{"compound": "AgInSe₂(110) (I4̄2d)/Ca₂AsI(101̄4) (R3̄m) junction", "method": "ML-r2SCAN+rVV10 with HSE06 band edges", "valence offset (film less substrate) [eV]": -0.30}
{"compound": "LiHf₃Ni₁₂", "space_group": "P4/mmm", "system": "(114) surface", "method": "ML-r2SCAN meta-GGA", "surface energy [J/m2]": 2.25}
{"compound": "Na₂WO₃", "space_group": "P2₁/c", "system": "sodium vacancy hopping, ion charge: 1, path: the easiest", "method": "ML-HSE06 on a learned potential's paths", "migration barrier [eV]": 0.57}
{"compound": "C(100) (Fd3̄m)/CdSe(110) (F4̄3m) junction, fit 2", "method": "ML-r2SCAN+rVV10 with HSE06 band edges", "valence offset (film less substrate) [eV]": 0.17}
{"compound": "melt-quenched amorphous Ge₂₆S₁₂Sn₂₆Te₃₆", "method": "ML-r2SCAN with HSE06's shift", "remark": "a learned potential made the glass; this method failed a lab check", "estimated Tauc gap [eV]": 0.48}
{"compound": "Ba8HfTi7O24", "space_group": "I4mm", "method": "ML-HSE06 hybrid DFT", "estimated band gap [eV]": 3.44}
{"compound": "Si", "space_group": "I41/amd", "system": "dilute Cu solute", "method": "ML-r2SCAN meta-GGA", "heat of solution from its element [eV]": 0.75}
{"compound": "melt-quenched amorphous As₄₄P₅Se₅₁", "method": "ML-r2SCAN+rVV10", "remark": "a learned potential made the glass", "density [g/cm³]": 4.36}
{"compound": "HfTi2Ir2In3", "space_group": "Amm2", "method": "ML-r2SCAN meta-GGA", "plasma frequency [eV]": 2.42}
{"compound": "monolayer ZrSe₃ supported on Pd(111)", "method": "ML-r2SCAN+rVV10", "unrelaxed work of separation [J/m²]": 1.84}
{"compound": "largely disordered SrLu/amorphous HfO₂ gate stack", "method": "ML-r2SCAN meta-GGA", "remark": "a learned potential made the glass", "unrelaxed work of separation [J/m²]": 3.68}
{"compound": "In₄Te₃", "space_group": "Pnnm", "method": "ML-r2SCAN+rVV10", "mean lattice thermal conductivity with one isotope of each element at 300 K by the Boltzmann equation in r2SCAN [W/(m K)]": 0.65}
{"compound": "CsKAgNbS4", "space_group": "C2/c", "system": "(10-1) surface", "method": "an ML model of the study of adsorption in HSE06+D4 (starting from r2SCAN's structures)", "adsorption energy of H by HSE06+D4 [eV]": 1.00}
{"compound": "MgSc3C4", "space_group": "I4/mmm", "system": "(100) surface", "method": "ML-r2SCAN meta-GGA", "adsorption energy of Cl by r2SCAN [eV]": -2.63}
{"compound": "Na4PbSi2Se6", "space_group": "C2", "system": "Sb on Na's site", "method": "ML-r2SCAN+rVV10 with HSE06 band edges", "remark": "further charges may be stable", "transition level above valence band (+1/0) [eV]": 1.33}
{"compound": "CaScAg", "space_group": "P6̄2m", "method": "ML-r2SCAN meta-GGA", "energy of formation [eV/atom]": -0.13}
{"compound": "crystalline VN/amorphous SiO₂ gate stack", "method": "ML-r2SCAN meta-GGA", "remark": "a learned potential made the glass; this method failed a lab check", "effective work function [eV]": 3.96}
{"compound": "La₃AlO₆", "space_group": "Cmc2₁", "method": "ML-r2SCANh", "remark": "without LO-TO splitting", "top optical phonon [cm-1]": 733}
{"compound": "Sn3Te2I2", "space_group": "Pmn21", "method": "ML-r2SCAN+rVV10", "remark": "without LO-TO splitting", "top optical phonon [cm-1]": 143}
{"compound": "C25H32F6NO2PRu", "space_group": "P1", "method": "ML-r2SCAN+rVV10, averaged at 300 K", "mean hole mass [mₑ]": 29.1}
{"compound": "In2Te5", "space_group": "Cc", "system": "interstitial N", "method": "an ML model of the study of a defect (r2SCAN+rVV10, against HSE06's band edges)", "remark": "further charges may be stable", "defect's formation energy in mid-gap, under the growth that favours it [eV]": 2.98}
{"compound": "AgCdAlTe₃", "space_group": "Cm", "system": "missing silver atom (v_Ag), growth conditions most conducive to defect formation", "method": "ML-r2SCAN+rVV10 with HSE06 band edges", "remark": "further charges may be stable", "formation energy with Fermi level in mid gap [eV]": -0.10}
{"compound": "TmCoAs₅", "space_group": "P4/mmm", "method": "ML-r2SCAN meta-GGA", "energy of formation [eV/atom]": -0.42}
{"compound": "AgZn₂AlTe₄", "space_group": "I4̄2m", "system": "magnesium dopant on an aluminum site (Mg_Al)", "method": "ML-r2SCAN+rVV10 with HSE06 band edges", "remark": "further charges may be stable", "transition level above valence band (0/-1) [eV]": 0.05}
{"compound": "In0.0625Al0.875Ga0.0625As/Si0.90625Ge0.09375 on Si0.5Ge0.5(001)", "method": "ML-HSE06 with spin–orbit coupling", "remark": "this method failed a lab check", "electron barrier from the first layer into the second [eV]": -0.45}
{"compound": "Fe2Sn", "space_group": "P-3m1", "system": "(10-10) surface", "method": "ML-RPBE", "adsorption energy of C by RPBE [eV]": 2.06}
{"compound": "Mo(110) on a SnO₂(101) substrate", "method": "ML-r2SCAN+rVV10", "remark": "this method failed a lab check", "work of separation [J/m²]": 3.64}
{"compound": "interface of InAlP (87.5% In) with ZnCdSe (50% Zn), (110) orientation, at the in-plane lattice constant of InP", "method": "ML-HSE06 with spin–orbit coupling", "remark": "this method failed a lab check", "hole barrier from the first layer into the second [eV]": 0.39}
{"compound": "interface of LaScO₃ with Ba₀.₅Sr₀.₅HfO₃, (001) orientation, at the in-plane lattice constant of SrTiO₃", "method": "an ML model of a dielectric-dependent hybrid with spin–orbit coupling", "remark": "this method failed a lab check", "hole barrier from the first layer into the second [eV]": 0.51}
{"compound": "melt-quenched amorphous La₀.₄Ta₀.₂₈Y₀.₂₃Ba₀.₀₉O₁.₇₃₅", "method": "ML-r2SCAN with HSE06's shift", "remark": "a learned potential made the glass; this method failed a lab check", "estimated Tauc gap [eV]": 5.14}
{"compound": "MnF₂(110) (P4₂/mnm)/RuAl₂(111) (Fddd) junction", "method": "ML-r2SCAN+rVV10 with HSE06 band edges", "valence offset (film less substrate) [eV]": -3.19}
{"compound": "Ru(0001) on a Cu₂O(111) substrate", "method": "ML-r2SCAN+rVV10", "remark": "this method failed a lab check", "work of separation [J/m²]": 2.68}